Estimates from a network trained on simulations for possibly hypothetical materials.

CoSi₂(111) [Fm3̄m] on top of SrMg(100) [Pm3̄m] / ML-r²SCAN+rVV10 (remark: this method failed a lab check) / W_sep: 2.28 J m-2
Co(I) alloy at 500 K / ML-r2SCAN / grain-boundary segregation free energy ΔG_seg: -1.28 eV
MgSc₂Se₄ [Fd3̄m], point defect Al_Mg, Δμ at the growth limit of lowest defect ΔHf / ML-r²SCAN with HSE06 band edges (remark: further charges may be stable) / defect formation energy E^f for a mid-gap Fermi level: -0.43 eV
Li₂Tl₂Se₇Cl₈ [Imma] / ML-r²SCAN+rVV10 / predicted bandgap energy: 1.67 eV
NbCr2 on diamond(111) / ML-r²SCAN with HSE06 band edges (remark: this method failed a lab check) / Schottky barrier Φn: 4.01 eV
TlSnF₃ [R3c] / ML-r2SCAN / r2SCAN electronic dielectric constant: 3.40
LuFeO₃ [Pnma], (121) face, from the bulk band edges / ML-HSE06 / E_vac − E_VBM: 7.38 eV
Mg₅Ga₂As₆ [Pbam] / ML-r2SCAN / predicted bandgap energy: 0.44 eV